Estimated by a model fitted to DFT

estimated r2SCAN+rVV10 predicts that a Fd-3m LaRu2 (111)/Fd-3m Ti2C (111) junction has a W_sep of 3.3 J m⁻².
estimated r2SCAN+rVV10 gives Al-terminated LiAlO2 (101) covered by CuPd (110) (remark: this method failed a lab check: a work of adhesion's change between two substrates) a W_sep of 1.4 J m⁻².
estimated r2SCAN+rVV10 gives an I4/mmm In (001)/Cmc2_1 MoP2 (111) junction a W_sep of 1.6 J m⁻².
estimated r2SCAN+rVV10 predicts that a Pa-3 CuS2 (100)/Pm-3m NbRh3 (100) junction has a W_sep of 3.1 J m⁻².
estimated r2SCAN+rVV10 gives an I4_1md NbP (001)/Pm-3m VIr3 (100) junction a W_sep of 5.2 J m⁻².
estimated r2SCAN+rVV10 predicts that I4/mcm Fe2B(101) on P63/mmc CuS(0001) has a W_sep of 2.3 J m⁻².
estimated r2SCAN+rVV10 predicts that a Fm-3m Co2MnSi (111)/Fm-3m VH2 (111) junction has a W_sep of 3.3 J m⁻².
estimated r2SCAN+rVV10 predicts that a Cmcm Zr3AlN (001)/P-3m1 MgI2 (01-11) junction (remark: this method failed a lab check: work of separation) has a W_sep of 0.9 J m⁻².